Compound & Space group & System & Method & Remark & Result \\
\hline
NiSi₂(110)–monolayer Sb₂Te₃ interface & - & - & ML-r²SCAN+rVV10 & - & unrelaxed W_sep 0.56 J m-2 \\
a-SiO₂/a-HfO₂ (oxide layer: 75% Ac + 25% Ba) & - & - & ML-DFT (r2SCAN) & a learned potential made the glass; this method failed a lab check; the HfO2 is largely crystalline & Vth shift -0.826 V \\
CdS₁₋ₓTeₓ (x = 0.4375)/CdₓMg₁₋ₓSe (x = 0.8125) grown on MgSe₀.₃₇₅Te₀.₆₂₅(001) & - & - & ML-HSE06 + SOC & this method failed a lab check & Ec(Cd₀.₈₁₂₅Mg₀.₁₈₇₅Se) - Ec(CdS₀.₅₆₂₅Te₀.₄₃₇₅) -0.05 eV \\
cubic ordered ZnS₀.₁₂₅Se₀.₈₇₅ & #216 & Zn vacancy (V_Zn) diffusion, ion charge: 2, path: the easiest & ML-HSE06 on a learned potential's paths & - & diffusion energy barrier 1.19 eV \\
orthorhombic MgAl₄Sn₂MoN₈ & #31 & - & ML-DFT (r2SCAN) & - & static dielectric constant κ 12.5 \\
CsHgAlF6 & P1 & - & ML-DFT (r2SCAN) & - & hole eff. mass 9.2 m₀ \\
hexagonal Er₂In₅BiPt₈(112̄0) slab & #194 & - & an ML model of the study of adsorption in HSE06 (starting from r²SCAN's structures) & - & Ead of O using HSE06 0.12 eV \\
cubic Y₄LaTa(111) slab & #216 & - & ML-DFT (r2SCAN) & - & specific surface energy 1.03 J m-2 \\
Rb4NiAgSb2 & P21/c & - & ML-DFT (r2SCAN) & - & predicted energy band gap 0.64 eV \\
I4₁/amd MoB(001)/Pmn2₁ AgCu₂PS₄(110) junction & - & - & ML-r²SCAN+rVV10 & this method failed a lab check & W_sep 1.26 J m-2 \\
amorphous SiSb (atomic ratio Si:Sb = 22:78) & - & - & ML-r²SCAN+rVV10 & a learned potential made the glass & modulus of elasticity in tension 35.8 GPa \\
monoclinic La₃AsS₃(001) slab & #11 & - & ML-r²SCAN+rVV10 & - & ionisation energy 5.13 eV \\